Rough figures, taken from calculations and perturbed at random.

Within approximate r2SCAN+rVV10 with HSE06 band edges, the VBO (CdCl2 relative to ZnO) for R-3m CdCl2(0001) on P63mc ZnO(0001)A comes to -1.8 eV.
Next is migration of the C_O–V_O pair in anatase titania (charge state 0), where approximate r2SCAN meta-GGA puts the max. ETS over solute jumps at about 0.75 eV.
Within the approximate r2SCAN+rVV10 approximation, the work per unit area to separate the interface into two free surfaces for MgWO4 (010) covered by HfRu (110) (remark: this method failed a lab check: work of separation) takes the value 1.87 J/m2.
As for Mg on Hf's site next to Y on Hf's site in HfO2 (Pca21) (remark: the host may rearrange around Mg_Hf(0)), the pairing energy (neutral defects, isolated defects minus complex) with approximate HSE06 hybrid DFT comes out at about 0.92 eV.
We report the approximate r2SCAN meta-GGA Em (3D) for migration of the F_O–V_O pair in bixbyite scandium(III) oxide (charge state +3) (remark: The guest and the vacancy have formal charges of one sign, so they may repel, and be kept together only by the definition) as 0.93 eV.
In this work, the CBO (Sb2Te3 relative to InSe) for Sb2Te3 on InSe at the approximate r2SCAN+rVV10 with HSE06 band edges level is -0.69 eV.
The trap depth Ec − Et (-/2-) for the V_Mo–V_Mo center in 2H-molybdenum(IV) sulfide (P6_3/mmc) (remark: v_Mo–v_Mo(-1) can rearrange into a lower defect; v_Mo–v_Mo can rearrange into a lower defect; the host may rearrange around v_Mo–v_Mo(-1)), according to approximate HSE06 hybrid DFT, is 0.67 eV.
Going by approximate HSE06 hybrid DFT, the pairing energy (p-type limit, EF = Ev, isolated defects minus complex) for the Ge_Al–C_O center in sapphire (aluminium oxide) (remark: C_O–Ge_Al(+7) can rearrange into a lower defect; C_O–Ge_Al(+7) is lower with its parts further apart; C_O–Ge_Al(+7) may not be converged; the host may rearrange around C_O–Ge_Al(+7); C_O(+6) may not be converged) should be -2.89 eV.
Next is migration of the Zn_Ti–V_Ti pair in hcp titanium, where approximate r2SCAN meta-GGA puts the upper bound for the barrier height of long-range 3-D migration at about 0.88 eV.
In the approximate r2SCAN meta-GGA description of sulfur substituted for arsenic or phosphorus at the interface between In0.5Al0.5As and the InP(001) substrate (1.43 × 10¹⁴ atoms per square centimeter), the E(P site, 6th atomic layer of InP) − E(main interface site) is about 0.0 eV.
